Predictions of a model fitted to DFT for possibly hypothetical materials (not calculations):

| Crystal | Symmetry | Case | Method | Remark | Formation energy for E_F in the middle of the band gap [eV] |
|---|---|---|---|---|---|
| Sr2YSbO6 | P21/c | Hf on Y's site, in the growth that favours it most | ML-r2SCAN with HSE06 band edges | further charges may be stable | -0.43 |
| Nd10S19 | P42/n | F on S's site, in the growth that favours it most | ML-r2SCAN with HSE06 band edges | further charges may be stable | 1.09 |
| BaTeS3 | Pnma | K on Ba's site, in the growth that favours it most | ML-r2SCAN+rVV10 with HSE06 band edges | further charges may be stable | -0.09 |
| Ge5 Si11 | P1 | substitutional aluminum impurity at the germanium site, in the growth that favours it most | ML-r2SCAN with HSE06 band edges | further charges may be stable | 0.37 |
| InSiTe | R-3m | interstitial O, in the growth that favours it most | ML-r2SCAN+rVV10 with HSE06 band edges | further charges may be stable | 1.85 |
| Cd3 O5 Si1 | P4/nmm | substitutional dysprosium impurity at the cadmium site, in the growth that favours it most | ML-r2SCAN with HSE06 band edges | further charges may be stable | -1.02 |
| Ba24 Ca1 O36 Sr11 | Pmm2 | barium vacancy, in the growth that favours it most | ML-r2SCAN with HSE06 band edges | further charges may be stable | 0.00 |
| Ag3NbSe2S2 | Cmm2 | Pm on Ag's site, in the growth that favours it most | ML-r2SCAN+rVV10 with HSE06 band edges | further charges may be stable | 3.46 |
| Ga2 In1 P3 | Cc | phosphorus vacancy, in the growth that favours it most | ML-r2SCAN with HSE06 band edges | further charges may be stable | 2.24 |
| As3 P1 Si2 Zn2 | C2 | substitutional antimony impurity at the silicon site, in the growth that favours it most | ML-r2SCAN with HSE06 band edges | further charges may be stable | 1.17 |
| BaGeTeO6 | P312 | La on Ba's site, in the growth that favours it most | ML-r2SCAN with HSE06 band edges | further charges may be stable | -0.27 |
| baghdadite (Ca3ZrSi2O9) | - | substitutional lithium impurity at the calcium site, in the growth that favours it most | ML-r2SCAN with HSE06 band edges | further charges may be stable | 0.13 |